Machine-learning estimates, not calculations

## hexagonal CuScO2(10-10) covered by trigonal MgBr2(0001)
ML-estimated r2SCAN+rVV10 results
work of separation: 0.25 J/m²

## tetragonal AgLaOS(001) covered by cubic CuAu3(110)
ML-estimated r2SCAN+rVV10 results
remark: this method failed a lab check: work of separation
work of separation: 1.87 J/m²

## cubic KZnF3(110) covered by rhombohedral B6As(01-12)
ML-estimated r2SCAN+rVV10 results
work of separation: 1.65 J/m²

## orthorhombic ZrPtGe(100) covered by cubic TbZn(100)
ML-estimated r2SCAN+rVV10 results
work of separation: 3.38 J/m²

## monoclinic V2O5(001) covered by cubic PbS(111)
ML-estimated r2SCAN+rVV10 results
work of separation: 0.46 J/m²

## tetragonal ThCl4(100) covered by hexagonal LaCu2(0001)
ML-estimated r2SCAN+rVV10 results
remark: this method failed a lab check: work of separation
work of separation: 0.67 J/m²

## rhombohedral Bi(0001) covered by rhombohedral Ti5Al2C3(0001)
ML-estimated r2SCAN+rVV10 results
work of separation: 1.85 J/m²

## cubic LaMg(110) covered by orthorhombic TiB(001)
ML-estimated r2SCAN+rVV10 results
work of separation: 2.68 J/m²

## cubic SrHg(100) covered by cubic BaNbO3(110)
ML-estimated r2SCAN+rVV10 results
work of separation: 1.22 J/m²

## TiSi2(001) (Fddd) covered by hexagonal Nb2GaC(0001)
ML-estimated r2SCAN+rVV10 results
work of separation: 4.62 J/m²

## rhombohedral GeTe(11-20) covered by orthorhombic MgGeN2(100)
ML-estimated r2SCAN+rVV10 results
work of separation: 0.92 J/m²

## molybdenum disilicide-type MoSi2(001)/Os(0001) interface
ML-estimated r2SCAN+rVV10 results
remark: this method has passed no lab check, and failed one on pairs that react
work of separation: 4.74 J/m²

## trigonal CaZn2P2(0001) covered by monoclinic MgMoO4(110)
ML-estimated r2SCAN+rVV10 results
work of separation: 0.45 J/m²

## Co-terminated FeSi-type CoSi(111)/Co(0001) interface
ML-estimated r2SCAN+rVV10 results
remark: this method has passed no lab check, and failed one on pairs that react
work of separation: 3.75 J/m²

## Cmc21 WP2(010) on P63/mmc BaAgSb(10-12)
ML-estimated r2SCAN+rVV10 results
remark: this method failed a lab check: work of separation
work of separation: 1.21 J/m²

## monoclinic ZrO2(111) covered by orthorhombic YCuS2(100)
ML-estimated r2SCAN+rVV10 results
work of separation: 1.05 J/m²